Neural-network predictions for possibly hypothetical materials.

| Formula | Space group | Functional | Remark | Result |
|---|---|---|---|---|
| VCuS<sub>2</sub> | No. 194 | ML-DFT-r2SCAN | - | κ<sub>min</sub> 1.00 W/(m K) |
| PtTaTi | No. 63 | ML-DFT-r2SCAN | - | mean imaginary dielectric constant ε₂ due to interband transitions at wavelengths of 800 to 2500 nm 50.4 |
| Co<sub>0.6</sub>Zr<sub>0.13</sub>B<sub>0.27</sub> metallic glass | - | ML-DFT-r2SCAN | a learned potential made the glass | average coordination number Z 11.7 |
| Ru<sub>5</sub>Mg<sub>6</sub> | No. 71 | ML-DFT-r2SCAN | - | C<sub>66</sub> 57.1 GPa |
| PaYS<sub>4</sub> | No. 12 | ML-r2SCAN+SOC | - | coefficient α of the SOC-induced valence-band spin splitting 0.0000 eV Å |
| TlAsO<sub>3</sub> | No. 176 | ML-DFT-r2SCAN | - | hole eff. mass (ab plane) 2.64 mₑ |
| Fm-3m Al(100) on Pa-3 CoS2(100) | - | ML-r2SCAN+rVV10 | - | d<sub>min</sub> (film–substrate) 2.31 Å |
| PuC<sub>10</sub>O<sub>2</sub>N<sub>2</sub>H<sub>10</sub>F<sub>4</sub> | No. 4 | ML-r2SCAN+rVV10 shifted to the HSE06 gap | - | refractive index at 589 nm 1.74 |
| CoMnLaAs<sub>2</sub> | No. 8 | ML-DFT-r2SCAN | - | Pugh ratio (K/G) 2.04 |
| Zr3TaN4 | P-6m2 | ML-DFT-r2SCAN | - | density of states at the Fermi level 0.299 per eV per atom |
| Au<sub>8</sub>Si<sub>2</sub>Bi | No. 12 | ML-DFT-r2SCAN | - | interband part of Im ε(ω) at a photon energy of 0.75 eV 72 |
| NH<sub>4</sub>AsO<sub>2</sub>N<sub>2</sub>H<sub>4</sub> | No. 14 | ML-r2SCAN+SOC | - | spin splitting of the conduction band 0.0 meV |